Rough figures, taken from calculations and perturbed at random.

Applied to substitutional B on Ge site 3, coordinated by 1 Ti, 2 Ge and 1 Si, in atomic layer 1 of the Si$_{0.5}$Ge$_{0.5}$/amorphous Ti$_{0.33}$(Si,Ge)0.67 interface (sample 2), approximate r2SCAN (Ansatz, on VASP's structure) gives the impurity segregation energy from the bulk as about 0.54 eV.
What does approximate r2SCAN (VASP, relaxed) give for the impurity segregation energy from the bulk of substitutional Al on Ge site 3 of plane 1, with 1 Ge and 3 Si nearest neighbors, in sample 11 of an amorphous Ti$_{0.50}$(Si,Ge)0.50 contact to Si$_{0.5}$Ge$_{0.5}$? about -0.5 eV.
In this work, the donor level (0/+) below E$_c$ for the (Vac$_\text{Al}$ + Ga$_\text{Al}$) complex in theta-Al$_2$O$_3$ at the approximate HSE06 level is 5.90 eV.
According to approximate r2SCAN, the E$_{bind}$ for C$_\text{O}^{••••}$ + Vac$_\text{O}^{••}$ -> (C$_\text{O}$-Vac$_\text{O}$)$^{••••••}$ (positive means attraction) for the (Vac$_\text{O}$ + C$_\text{O}$) complex in monoclinic ZrO$_2$ (P2$_1$/c) (remark: C_O–v_O(+6) may not be converged; the host may rearrange around C_O(+4)) equals -0.3 eV.
What does approximate HSE06 give for the highest TS energy among impurity hops of migration of the Sn$_\text{Si}$–Vac$_\text{Si}$ pair in 3C-SiC (F$\bar{4}$3m, 1- charge state, unpaired electrons: 1) (remark: The final single points moved r2SCAN's barrier by -0.13 eV, so it depends on the k-points, or on which electronic state a run finds; At the lowest form or the saddle a carrier is only weakly bound, and spreads over much of the supercell)? 3.70 eV.
In this work, the E$_{bind}$ for Hf$_\text{Ga}^{•}$ + In$_\text{Ga}^{×}$ -> (Hf$_\text{Ga}$-In$_\text{Ga}$)$^{•}$ (positive means attraction) for the (In$_\text{Ga}$ + Hf$_\text{Ga}$) complex in monoclinic Ga$_2$O$_3$ at the approximate PBE0 level is about 0.4 eV.
Estimated highest TS energy among impurity hops for migration of the Nb$_\text{Ni}$–Vac$_\text{Ni}$ pair in orthorhombic NiSi (Pnma) (approximate r2SCAN): about 1.2 eV.
With exchange and correlation described by approximate r2SCAN, the vacancy formation energy (VFE) for migration of the W$_\text{Ru}$–Vac$_\text{Ru}$ pair in Ru is about 2.7 eV.
The approximate HSE06 value of the E$_{bind}$ for neutral pair from neutral constituents (positive means attraction) for the (N$_\text{O}$ + Ca$_\text{Al}$) complex in sapphire (Al$_2$O$_3$) is 1.7 eV.
Result for selenium occupying Ge or Si lattice sites at the interface of Si$_{0.5}$Ge$_{0.5}$ on (001)-oriented silicon (0.84×10¹⁴ per cm²) (remark: the alloy is an ordered stand-in), approximate r2SCAN level, segregation energy from bulk Si: -0.01 eV.
The approximate HSE06 prediction for the E$_{seg}$ (relative to bulk GaAs) of selenium substituted for arsenic at the interface of Al$_{0.25}$Ga$_{0.75}$As grown on GaAs(001) (1.56×10¹⁴ per cm²) is -0.08 eV.
Checked the approximate r2SCAN+rVV10 with HSE06 band edges VBO (SiSe$_2$ − ZnTe) for orthorhombic SiSe$_2$(010) on a zinc-blende ZnTe(110) substrate and got about -1.5 eV.
For La in Au at 750 K, the most negative segregation energy expected from approximate r2SCAN is about -1.4 eV.
The approximate PBE0 donor level (0/+) above E$_v$ for the (H$_\text{i}$ + F$_\text{i}$) complex in cubic In$_2$O$_3$ is about 0.65 eV.
